{"compound": "Zn4RhRu3", "space_group": "R-3", "method": "ML-r2SCAN", "reflectance at 550 nm [%]": 59.5}
{"compound": "IrRh2Y5", "space_group": "Pbam", "method": "ML-r2SCAN", "reflectance at 550 nm [%]": 49.5}
{"compound": "La2K2Rh", "space_group": "C2/c", "method": "ML-r2SCAN", "reflectance at 550 nm [%]": 45.1}
{"compound": "BiCoRhSc", "space_group": "F-43m", "method": "ML-r2SCAN", "reflectance at 550 nm [%]": 51.7}
{"compound": "VAgCu5", "space_group": "P4/mmm", "method": "ML-r2SCAN", "reflectance at 550 nm [%]": 61.8}
{"compound": "Y8Al8Zn16In7Co", "space_group": "P1", "method": "ML-r2SCAN", "reflectance at 550 nm [%]": 59.8}
{"compound": "GaIn2La9Sb3", "space_group": "P21", "method": "ML-r2SCAN+rVV10", "reflectance at 550 nm [%]": 44.4}
{"compound": "HfPd2Au2", "space_group": "P21/m", "method": "ML-r2SCAN", "reflectance at 550 nm [%]": 48.6}
{"compound": "Al2Au2Pd", "space_group": "Cmc21", "method": "ML-r2SCAN", "reflectance at 550 nm [%]": 56.5}
{"compound": "RhRu2CoZr4", "space_group": "Fm-3m", "method": "ML-r2SCAN", "reflectance at 550 nm [%]": 48.2}
{"compound": "InCa2P", "space_group": "P21/m", "method": "ML-r2SCAN", "reflectance at 550 nm [%]": 39.6}
{"compound": "SrIn4RhAu2", "space_group": "P4/mmm", "method": "ML-r2SCAN", "reflectance at 550 nm [%]": 58.5}
{"compound": "Ga3Pd2Ca2", "space_group": "Cmcm", "method": "ML-r2SCAN", "reflectance at 550 nm [%]": 53.0}
{"compound": "RhCoAl2Nb6Ta6", "space_group": "Pm-3", "method": "ML-r2SCAN", "reflectance at 550 nm [%]": 62.4}
{"compound": "BaY3GaAg6", "space_group": "C2/m", "method": "ML-r2SCAN", "reflectance at 550 nm [%]": 55.4}
{"compound": "Co18Fe7Sc7", "space_group": "P4/mmm", "method": "ML-r2SCAN", "reflectance at 550 nm [%]": 55.9}